These calculated values have been blurred a little, so none is exact.

The approximate r2SCAN result for the segregation energy from bulk InP of Ga- or In-site Mn at the In₀.₅Ga₀.₅As-on-InP(001) interface (2D concentration of 1.43×10¹⁴ atoms per cm²) is -0.1 eV.
If approximate HSE06 is used for B in place of Ge or Si at the interface of Si0.75Ge0.25 on Si(110) (1.19×10¹⁴ per cm²) (remark: the alloy is an ordered stand-in), the resulting segregation energy from bulk Si₀.₇₅Ge₀.₂₅ is about 0.1 eV.
Going by approximate r2SCAN, the segregation energy from bulk GaN for Bi_N at the AlN/GaN(0001) interface (2D concentration of 2.85×10¹⁴ atoms per cm²) should be about -0.02 eV.
Q: What is the approximate HSE06 segregation energy from bulk In₀.₂₅Ga₀.₇₅N for Cu as an interstitial at the interface of In0.25Ga0.75N on GaN(0001) (2.85×10¹⁴ per cm²)? A: 0.1 eV.
